Estimates for ideal, clean interfaces

According to ML-r2SCAN+rVV10, Mg(0001) on Zr-ended SrZrO3(010) (orthorhombic perovskite structure) (remark: this method failed a lab check: a work of adhesion's change between two substrates) has an ideal work of separation of 0.86 J/m2. According to ML-r2SCAN+rVV10, cubic NaF(100) with a monoclinic TaAs₂(201̄) overlayer (remark: this method failed a lab check: work of separation) has an ideal work of separation of 0.31 J/m2. At the ML-r2SCAN+rVV10 level, orthorhombic Ga(111) with a hexagonal LaGa₂(0001) overlayer shows an ideal work of separation of 2.45 J/m2. According to ML-r2SCAN+rVV10, orthorhombic SrIn₂O₄(100) with a cubic Ta(100) overlayer (remark: this method failed a lab check: work of separation) has an ideal work of separation of 3.64 J/m2. According to ML-r2SCAN+rVV10, cubic LaBi(100) with an orthorhombic AuSn₄(010) overlayer has an ideal work of separation of 0.99 J/m2. At the ML-r2SCAN+rVV10 level, monoclinic NbTe₂(101̄) with a cubic Ir(111) overlayer shows an ideal work of separation of 1.74 J/m2. At the ML-r2SCAN+rVV10 level, hexagonal Ni₃N(112̄1) with a hexagonal MnAs(101̄0) overlayer shows an ideal work of separation of 2.27 J/m2. At the ML-r2SCAN+rVV10 level, monoclinic ScTaO₄(110) with a tetragonal VNi₃(001) overlayer (remark: this method failed a lab check: work of separation) shows an ideal work of separation of 1.77 J/m2. According to ML-r2SCAN+rVV10, hexagonal BeO(0001)A with a cubic VRh₃(111) overlayer (remark: this method failed a lab check: work of separation) has an ideal work of separation of 2.59 J/m2. At the ML-r2SCAN+rVV10 level, orthorhombic PbO(100) with a cubic Cu(110) overlayer (remark: this method failed a lab check: work of separation) shows an ideal work of separation of 0.89 J/m2. At the ML-r2SCAN+rVV10 level, cubic TbNiSb(110) with a cubic ZrO₂(110) overlayer shows an ideal work of separation of 1.67 J/m2. According to ML-r2SCAN+rVV10, orthorhombic BaZnF₄(010) with a tetragonal MnGa(001) overlayer (remark: this method failed a lab check: work of separation) has an ideal work of separation of 0.68 J/m2. At the ML-r2SCAN+rVV10 level, hexagonal CuScO₂(112̄0) with a monoclinic Sr₂Ru₃O₁₀(101̄) overlayer (remark: this method failed a lab check: work of separation) shows an ideal work of separation of 1.57 J/m2. According to ML-r2SCAN+rVV10, cubic CuS₂(100) with a hexagonal BaAg₅(101̄0) overlayer has an ideal work of separation of 1.84 J/m2. At the ML-r2SCAN+rVV10 level, cubic Mg₂Si(111) with a cubic Ta(100) overlayer (remark: this method failed a lab check: work of separation) shows an ideal work of separation of 2.31 J/m2. According to ML-r2SCAN+rVV10, HfO₂(100) (Pca2₁) with a tetragonal HfH₂(112) overlayer (remark: this method failed a lab check: work of separation) has an ideal work of separation of 1.62 J/m2. According to ML-r2SCAN+rVV10, Pm-3n Nb3Ge(111) on P4/mmm MnPd(110) has an ideal work of separation of 3.31 J/m2. At the ML-r2SCAN+rVV10 level, cubic Ge(110) with an orthorhombic YGe₃(021) overlayer (remark: this method failed a lab check: work of separation) shows an ideal work of separation of 1.73 J/m2. According to ML-r2SCAN+rVV10, hexagonal WB₂(0001) with a hexagonal Hf(101̄1) overlayer has an ideal work of separation of 5.88 J/m2. At the ML-r2SCAN+rVV10 level, Fm-3m Cu(111) on R-3m KLaTe2(0001) (remark: this method failed a lab check: work of separation) shows an ideal work of separation of 0.34 J/m2. At the ML-r2SCAN+rVV10 level, monoclinic Cu₂GeS₃(010) with a monoclinic Cu₂SiSe₃(010) overlayer shows an ideal work of separation of 1.13 J/m2. At the ML-r2SCAN+rVV10 level, R-3m PtCoO2(0001) on Pm-3n Nb3Sn(110) shows an ideal work of separation of 6.91 J/m2. According to ML-r2SCAN+rVV10, rhombohedral LaCuO₃(101̄4) with a cubic NdCd(100) overlayer has an ideal work of separation of 5.65 J/m2. At the ML-r2SCAN+rVV10 level, rhombohedral ZnSnF₆(112̄0) with a tetragonal TbVO₄(110) overlayer shows an ideal work of separation of 1.05 J/m2. At the ML-r2SCAN+rVV10 level, I4/mcm Zr2Ni(110) on R-3m PdCoO2(01-12) shows an ideal work of separation of 4.42 J/m2. According to ML-r2SCAN+rVV10, orthorhombic IrSi(010) with a hexagonal Tm(101̄1) overlayer has an ideal work of separation of 4.09 J/m2. According to ML-r2SCAN+rVV10, the Sc-terminated ScB₂(0001)–Al₃Sc(111) interface (remark: this method has passed no lab check, and failed one on pairs that react) has an ideal work of separation of 2.74 J/m2. According to ML-r2SCAN+rVV10, cubic Al(100) with an orthorhombic ZrGe₂(010) overlayer has an ideal work of separation of 2.49 J/m2. According to ML-r2SCAN+rVV10, cubic Ge(111) with a trigonal InSiTe₃(0001) overlayer has an ideal work of separation of 0.66 J/m2. At the ML-r2SCAN+rVV10 level, the Li₂O(110)–CoAl(110) interface (remark: this method failed a lab check: a work of adhesion's change between two substrates) shows an ideal work of separation of 1.3 J/m2. According to ML-r2SCAN+rVV10, trigonal Ac₂O₃(0001) with a rhombohedral RbSmS₂(0001) overlayer has an ideal work of separation of 0.13 J/m2. According to ML-r2SCAN+rVV10, orthorhombic CaNb₂O₄(010) with a tetragonal MgGeP₂(100) overlayer has an ideal work of separation of 1.16 J/m2.